Wherever a method is named below, the value is a machine-learned estimate of what it would give, not a calculation or measurement. Some random noise has been added.

Method: surrogate r²SCAN; property: segregation energy (final minus initial energy as the dopant leaves the semiconductor interior for the best interface site); structure: the Sb_Si substitutional defect placed at the ScGa₃-on-Si(110) interface (remark: an idealized interface); value: -1.2 eV.
As for the LaGa₂ (relaxed from COD 8101139)/Si(100) interface with substitutional Zn (remark: an idealized interface), the segregation energy with surrogate r²SCAN comes out at -2.1 eV.
The short answer is that the surrogate r²SCAN interfacial segregation energy (energy at the preferred interface site, taking the semiconductor interior as zero) for the a-Zn₀.₇Zr₀.₃O₁.₃/Si(100) interface with an extra F atom between lattice sites (remark: an idealized interface; a learned potential made the glass) is -1.8 eV.
[surrogate r²SCAN] The minimum segregation energy (interface minus semiconductor interior, at the most favourable site) for an interface between NiSi₂ and Ge(110) containing an interstitial Al atom (remark: an idealized interface) is about -1.8 eV.
With surrogate r²SCAN, the dopant segregation energy for the Ta_i defect at the plane of contact between Ni₂B (relaxed from COD 1511265) and Si(100) (remark: an idealized interface) is -1.8 eV.
Using surrogate r²SCAN, we find that the bulk-to-interface segregation energy for one B atom in place of a host Si atom at the Si(100) face beneath a layer of Ti₃Cu₄ (remark: an idealized interface) is -1.17 eV.
Evaluating the segregation energy (energy change on moving the dopant from inside the semiconductor to its most stable interface site) for a single C atom replacing Si at the buried interface of ScGe-covered SiGe(100) (remark: an idealized interface) with surrogate r²SCAN gives -0.49 eV.
The surrogate r²SCAN value of the interfacial dopant segregation energy for one vanadium atom in an interstitial position sitting between the PtIn₂ (relaxed from COD 9009697) film and the Ge(100) surface (remark: an idealized interface) is -2.6 eV.
The short answer is that the surrogate r²SCAN segregation energy (best interface site versus semiconductor bulk, negative values favour pile-up) for NiGe on Si(100) with the Li_i defect at the interface (remark: an idealized interface) is -0.8 eV.
In the surrogate r²SCAN description of a single C atom replacing Si located at the Si(100)/a-Ta₀.₉Nb₀.₁O₂.₅ boundary (remark: an idealized interface; a learned potential made the glass), the segregation energy (negative when the best interface site is more stable than a site inside the semiconductor) is -1.3 eV.
With the surrogate r²SCAN functional, the interface segregation energy (referenced to the dopant inside the semiconductor, negative if the best interface site attracts it) for a single Cr interstitial at the junction of GdSi₂ (ThSi2 type) and Si(100) (remark: an idealized interface) works out to about -1.81 eV.
